Output of a DFT surrogate for materials that may not exist (not first-principles results):

ML-r2SCAN+rVV10 run on a-(ZnO)0.77(WO3)0.14(GeO2)0.09 (remark: a learned potential made the glass) finished: density = 5.84 g/cc